Compound	Symmetry	Functional	Remark	Result
Mg5Al3V2N9	P-1	ML-HSE06	-	estimated E_g 1.44 eV
PbZrO3/LaAlxGa1−xO3 (x = 0.25) on a (001) SrHf0.75Sn0.25O3 substrate	-	an ML model of a dielectric-dependent hybrid with spin–orbit coupling	this method failed a lab check	ΔE_v (PbZrO3 relative to LaAl0.25Ga0.75O3) 0.74 eV
cubic LuMg(100) contact on palmierite-type Ba3P2O8(0001), fit 2	-	ML-r2SCAN+rVV10 with HSE06 band edges	this method failed a lab check	electron Schottky barrier 1.47 eV
Y0.5Bi0.5ScO3/SrSnO3 on Sr0.5Pb0.5TiO3(001)	-	an ML model of a dielectric-dependent hybrid with spin–orbit coupling	this method failed a lab check	ΔE_c (SrSnO3 relative to Y0.5Bi0.5ScO3) -1.32 eV